# Predictions of a model fitted to DFT for known or invented materials (not calculations)

| formula | symmetry | functional | estimated bandgap [eV] |
|---|---|---|---|
| ThSiO4 | I41/a | ML-HSE | 6.73 |